- Sr2Zn2Ag15 (R-3m): ML-DFT (r2SCAN) electrical resistivity at 300 K 10.5 μΩ-cm
- YNi2Cu10 (Fmmm): ML-DFT (r2SCAN) electrical resistivity at 300 K 9.7 μΩ-cm
- trigonal Ni3Pt4B2 (P3m1): ML-DFT (r2SCAN) electrical resistivity at 300 K 14.4 μΩ-cm
- cubic Hf6Al2C (Fm-3m): ML-DFT (r2SCAN) electrical resistivity at 300 K 175 μΩ-cm
- cubic MgB4 (Fm-3m): ML-DFT (r2SCAN) electrical resistivity at 300 K 25.9 μΩ-cm
- orthorhombic TiV6W (Amm2): ML-DFT-PBEsol electrical resistivity at 300 K 58 μΩ-cm
- Ba3Pd2Hf2 (R-3m): ML-DFT-PBEsol electrical resistivity at 300 K 71 μΩ-cm
- Nb3Pd2Si (Fd-3m): ML-DFT (r2SCAN) electrical resistivity at 300 K 230 μΩ-cm
- Lu4InS2 (Cmcm): ML-DFT-PBEsol electrical resistivity at 300 K 71 μΩ-cm
- tetragonal ZrRu4Al3 (P4/mmm): ML-DFT (r2SCAN) electrical resistivity at 300 K 13.2 μΩ-cm
- hexagonal ErCu2In (P-6m2): ML-DFT (r2SCAN) electrical resistivity at 300 K 20.2 μΩ-cm
- Sc2Cu (I4/mmm): ML-DFT-PBEsol electrical resistivity at 300 K 40.4 μΩ-cm
- Lu2In2Fe7Ge6 (P-3m1): ML-DFT (r2SCAN) electrical resistivity at 300 K 93 μΩ-cm
- tetragonal Ba8In7FeO24 (I4/mmm): ML-DFT-PBEsol electrical resistivity at 300 K 92 μΩ-cm
- orthorhombic AuTlSb (Pna21): ML-DFT (r2SCAN) electrical resistivity at 300 K 64 μΩ-cm
- cubic Mo4Ni2Mn (Fd-3m): ML-DFT (r2SCAN) electrical resistivity at 300 K 62 μΩ-cm
- Fe3Au2O9 (P-42m): ML-DFT-PBEsol electrical resistivity at 300 K 75 μΩ-cm
- V3Sb2 (C2/m): ML-PBEsol + spin-orbit coupling electrical resistivity at 300 K 139 μΩ-cm
- Sc8As4Se3 (C2/m): ML-DFT (r2SCAN) electrical resistivity at 300 K 44.6 μΩ-cm
- monoclinic Zn7Ga49Ge7Mo16Ru (Pm): ML-DFT (r2SCAN) electrical resistivity at 300 K 77 μΩ-cm
- tetragonal ScZrBi (P4/nmm): ML-DFT-PBEsol electrical resistivity at 300 K 46 μΩ-cm
- orthorhombic MgCoB4 (Cmmm): ML-DFT-PBEsol electrical resistivity at 300 K 20.1 μΩ-cm
- tetragonal TaNi7 (I4/mmm): ML-DFT (r2SCAN) electrical resistivity at 300 K 22.0 μΩ-cm
- rhombohedral NaCa3Sc4N8 (R-3m): ML-DFT-PBEsol electrical resistivity at 300 K 54 μΩ-cm